# Values estimated by a neural network for real and hypothetical materials

crystal & space group & functional & remark & result \\
\hline
Cs$_2$Rh$_2$NpS$_6$ & C2/m, monoclinic & ML-DFT-r2SCAN & - & distance to the next valence band of its spin 0.026 eV \\
cubic Laves phase NbBe$_2$ & - & ML-DFT-r2SCAN & - & permittivity at 633 nm (ε2) 21.2 \\
C$_{18}$H$_{28}$NiN$_6$O$_{12}$ & P-1, triclinic & ML-r²SCAN+rVV10 shifted to the HSE06 gap & - & efficiency of an ideal solar cell 0.5 μm thick by direct absorption 0.1 % \\
Y$_3$Zn$_3$Sn & Imm2, orthorhombic & ML-DFT-r2SCAN & probably metallic, and in good metals electrons carry most of the heat & minimum lattice thermal conductivity 0.680 W/(m K) \\